Estimates from a network trained on simulations for real and hypothetical materials (not simulated directly).

amorphous Al57Si38Sc5 oxynitride with 32% N was studied in ML-r²SCAN (remark: a learned potential made the glass), where its estimated E_gap (incl. tail states) equals 3.2 eV.
Within an ML model of a learned potential, amorphous Si0.44Sc0.29La0.27O1.72 is found to have a mass density (ρ) of 4.0 g/cm3.
Within ML-r²SCAN, Ga3ScN4 (Amm2) is found to have a clamped-ion permittivity ε∞ computed with the r2SCAN functional of 5.9.
Copper diffusion via vacancies in CuLaOTe (P4/nmm) (ion charge: 1, path: the easiest) was studied in ML-r2SCAN on a learned potential's paths, where its Em equals 0.3 eV.
Ga2PtNa (P-3m1) was studied in ML-HSE06 with spin-orbit coupling, where its estimated energy band gap equals 0.0 eV.
Within ML-r2SCAN+rVV10, amorphous In0.65Sn0.2Ga0.08Zn0.07O1.57 (remark: a learned potential made the glass) is found to have a mass density (ρ) of 6.7 g/cm3.
Sr4YAs2Se (P2/m) was studied in ML-r2SCAN+rVV10, where its compression modulus equals 32 GPa.
Magnesium incorporated on the scandium sublattice in ScAgCl4 (Cmmm) was studied in an ML model of the study of a defect (r2SCAN, against HSE06's band edges) (remark: further charges may be stable), where its defect formation energy at mid-gap under the most favorable growth conditions equals -0.1 eV.
Within ML-r²SCAN, a neutral sulfur vacancy in Ga2Ca2SeS4 (P-3m1) (S-rich regime) is found to have a formation energy E_f of 2.1 eV.
amorphous Ta0.43Ti0.29Al0.19Sc0.09O2.08 was studied in ML-r2SCAN+rVV10 (remark: a learned potential made the glass), where its E-modulus equals 109 GPa.
Within ML-HSE06, Ag3SbSe3 (R3c) is found to have an estimated energy band gap of 1.3 eV.
Within ML-r²SCAN, ZrHf on amorphous Al2O3 (remark: a learned potential made the glass) is found to have an unrelaxed work of separation of 3.8 J/m2.
Within ML-HSE06, Co2Ca3O6 (R-3c) is found to have an estimated energy band gap of 2.7 eV.
Within ML-r2SCAN on a learned potential's paths, carbon diffusion via vacancies in WC (P-6m2) (path: the easiest) is found to have an Em of 3.8 eV.
amorphous Si85Ta15 oxide was studied in an ML model of a learned potential, where its mass density (ρ) equals 2.9 g/cm3.
Within ML-r²SCAN, BaSrCu6As4 (Pmm2) is found to have a shear modulus of elasticity of 33 GPa.
ScNbSe4 (P-1) was studied in ML-r2SCAN+rVV10, where its estimated energy band gap equals 0.3 eV.
An actinium-on-selenium antisite in Ac3DySe6 (P21/m) was studied in ML-HSE06 (remark: further charges may be stable; 4f levels left out), where its (+/0) donor level above the valence band equals 1.7 eV.
Within ML-r2SCAN+rVV10, RuSiFe (P21/c) is found to have a heat of formation of -0.3 eV/atom.
Within ML-r²SCAN, Zr5YSrCs11As12 (P1) is found to have a static εr of 13.
Fe3Sr2O4Cl2 (I4/mmm) was studied in ML-r²SCAN (remark: without LO-TO splitting), where its top zone-centre optical mode equals 570 cm-1.
Within ML-HSE06 with spin–orbit coupling, the Ge0.53125Si0.46875/Al0.5625In0.4375As heterojunction, pseudomorphic on InP(110) (remark: this method failed a lab check) is found to have a conduction band offset Ec(second layer) − Ec(first layer) of 0.5 eV.
Within ML-r2SCAN+rVV10, La (111) on a BeAl2O4 (100) (olivine type) substrate (remark: this method failed a lab check) is found to have a work of separation W_sep of 2.0 J/m2.
Within ML-PBEsol+U, NiCdP2O7 (C2) is found to have a static εr of 10.